Machine-learning estimates, not calculations

Calculations on a tetragonal YSi2(103)/fcc Rh(110) junction with surrogate r2SCAN+rVV10 yield a work of separation of 4.77 J/m².

With surrogate r2SCAN+rVV10, we obtain for a fcc Rh(110)/tetragonal Bi2O2Se(101) junction (remark: this method failed a lab check: work of separation) a work of separation of 1.83 J/m².

Calculations on a tetragonal HgI2(001)/hexagonal MoS2(0001) junction with surrogate r2SCAN+rVV10 yield a work of separation of 0.21 J/m².

With surrogate r2SCAN+rVV10, we obtain for Immm Sr2PdO3(001) on Fm-3m Li2S(111) a work of separation of 0.92 J/m².

With surrogate r2SCAN+rVV10, we obtain for a monoclinic Pd7Se2(001)/cubic CoSi2(110) junction a work of separation of 3.02 J/m².

With surrogate r2SCAN+rVV10, we obtain for Ru(0001)/Ta-terminated CuAl2-structured Ta2B(001) (remark: this method has passed no lab check, and failed one on pairs that react) a work of separation of 5.88 J/m².

Calculations on a hexagonal YB2(11-20)/orthorhombic ScGe2(010) junction with surrogate r2SCAN+rVV10 yield a work of separation of 2.76 J/m².

With surrogate r2SCAN+rVV10, we obtain for a trigonal TiTe2(0001)/orthorhombic K2Se3(110) junction (remark: this method failed a lab check: work of separation) a work of separation of 0.27 J/m².

With surrogate r2SCAN+rVV10, we obtain for P-31m Ta2N(0001) on I4/mcm W5Si3(101) a work of separation of 5.4 J/m².

Calculations on P6/mmm HfB2(0001) on Immm Nb3B4(001) with surrogate r2SCAN+rVV10 yield a work of separation of 5.08 J/m².

Calculations on a hexagonal PdTe(0001)/SnSe(100) (Pnma) junction with surrogate r2SCAN+rVV10 (remark: this method failed a lab check: work of separation) yield a work of separation of 0.99 J/m².

Calculations on a hexagonal Be(0001)/orthorhombic V2MoO8(010) junction with surrogate r2SCAN+rVV10 (remark: this method failed a lab check: work of separation) yield a work of separation of 2.64 J/m².